| compound | symmetry | theory | result |
|---|---|---|---|
| rhombohedral Mn<sub>2</sub>SbSe<sub>3</sub> | R-3m | ML-r²SCAN+rVV10 | estimated bandgap 0.00 eV |
| orthorhombic BaTa<sub>2</sub>TeO<sub>9</sub> | P2<sub>1</sub>2<sub>1</sub>2<sub>1</sub> | ML-r²SCAN | effective mass of electrons 1.09 m₀ |